Machine-learning estimates for possibly hypothetical materials:

crystal; functional; remark; mean coordination of the cations
amorphous 57.5Al2O3·26.8GeO2·15.7TiO2; ML-r2SCAN+rVV10; a learned potential made the glass; 4.7
a-K0.81Bi0.19O0.436N0.169; ML-r2SCAN+rVV10; a learned potential made the glass; 5.1
amorphous 47.1In2O3·52.9GeO2; ML-r2SCAN+rVV10; a learned potential made the glass; 5.3
amorphous Hf56Mo39Si5 oxide; ML-r2SCAN+rVV10; a learned potential made the glass; 5.7
amorphous La64Si36 oxynitride with 26% N; ML-r2SCAN+rVV10; a learned potential made the glass; 5.8
a-Y0.77Zn0.17Ta0.06O0.59N0.59; ML-r2SCAN+rVV10; a learned potential made the glass; 5.2
amorphous Pb42Si39La14Mo5 oxide; ML-r2SCAN+rVV10; a learned potential made the glass; 4.9
a-Hf0.54Zr0.46O1.357N0.429; ML-r2SCAN+rVV10; a learned potential made the glass; 6.2
amorphous S55Ge38Zn7 oxide; ML-r2SCAN+rVV10; a learned potential made the glass; 4.2
a-B0.63Ca0.19Si0.18O0.876N0.412; ML-r2SCAN+rVV10; a learned potential made the glass; 3.8
a-Al0.56Zr0.44O1.382N0.225; ML-r2SCAN+rVV10; a learned potential made the glass; 5.3
amorphous 46.2TiO2·18.3Al2O3·35.5GeO2; ML-r2SCAN+rVV10; a learned potential made the glass; 4.8
amorphous 56.4SiO2·33.1HfO2·10.5In2O3; ML-r2SCAN+rVV10; a learned potential made the glass; 4.9
amorphous N78B22 oxide; ML-r2SCAN+rVV10; a learned potential made the glass; 4.1
amorphous 84.4SnO2·9.8Al2O3·5.8In2O3; ML-r2SCAN+rVV10; a learned potential made the glass; 5.7
amorphous 81.1SiO2·11.1K2O·7.8SrO; ML-r2SCAN+rVV10; a learned potential made the glass; 4.7
a-Ta0.49Si0.43B0.08O1.47N0.49; ML-r2SCAN+rVV10; a learned potential made the glass; 4.6
a-Sn0.72Al0.23Zr0.05O0.434N0.967; ML-r2SCAN+rVV10; a learned potential made the glass; 5.0
a-Si0.62Y0.38O1.041N0.513; ML-r2SCAN+rVV10; a learned potential made the glass; 4.9
amorphous Ti46Hf35Sr12Ta7 oxide; ML-r2SCAN+rVV10; a learned potential made the glass; 6.1
a-(Lu2O3)0.923(MgO)0.077; ML-r2SCAN+rVV10; a learned potential made the glass; 5.8
a-(SiO2)0.872(HfO2)0.103(Y2O3)0.026; ML-r2SCAN+rVV10; a learned potential made the glass; 4.2
amorphous 37.7In2O3·55.1SiO2·7.2Ga2O3; ML-r2SCAN+rVV10; a learned potential made the glass; 4.9
amorphous Ta62Ti19Hf11Ge8 oxide; ML-r2SCAN+rVV10; a learned potential made the glass; 5.6
a-Si0.46B0.31Al0.23O1.368N0.241; ML-r2SCAN+rVV10; a learned potential made the glass; 3.7
amorphous La47Nb38Zr15 oxide; ML-r2SCAN+rVV10; a learned potential made the glass; 6.6
amorphous 50.4Nb2O5·49.6TiO2; ML-r2SCAN+rVV10; a learned potential made the glass; 5.6
amorphous 41.5SiO2·31.9ZnO·20.2WO3·6.4Ga2O3; ML-r2SCAN+rVV10; a learned potential made the glass; 4.3
amorphous 70.3HfO2·19.8TeO2·9.9In2O3; ML-r2SCAN+rVV10; a learned potential made the glass; 5.8
amorphous 77.8TeO2·11.1Nb2O5·11.1WO3; ML-r2SCAN+rVV10; a learned potential made the glass; 4.5
amorphous Bi62Pb38 oxide; ML-r2SCAN+rVV10; a learned potential made the glass; 4.4
amorphous 36.6Nb2O5·26Al2O3·37.4HfO2; ML-r2SCAN+rVV10; a learned potential made the glass; 5.5